Output of a DFT surrogate for known or invented materials (not first-principles results).

Q: What does ML-DFT-r2SCAN give for SrInCu2Ag18 in Imma, No. 74?
A: The Drude plasma frequency is 5.51 eV.

Task: estimate the ML-DFT-r2SCAN result for Sc11Ag3Pd14Au43 in P63/mmc, No. 194.
Answer: Drude plasma frequency 3.27 eV

Task: estimate the ML-DFT-r2SCAN result for La2Ca2Ag9In in C222, No. 21.
Answer: Drude plasma frequency 3.28 eV

Q: What does ML-r2SCAN+rVV10 give for Y8SnBi5 in I-4, No. 82?
A: The Drude plasma frequency is 1.54 eV.

Task: estimate the ML-DFT-r2SCAN result for EuZrSe3 in Pnma, No. 62.
Answer: Drude plasma frequency 0.48 eV

Q: What does ML-r2SCAN+U give for RaYMn2Fe11O21 in P4/mmm, No. 123?
A: The Drude plasma frequency is 1.28 eV.

Q: What does ML-DFT-r2SCAN give for PuWLi4 in Pbam, No. 55?
A: The Drude plasma frequency is 1.86 eV.

Task: estimate the ML-DFT-r2SCAN result for Ba2Mg26InSn5 in P4/mmm, No. 123.
Answer: Drude plasma frequency 3.39 eV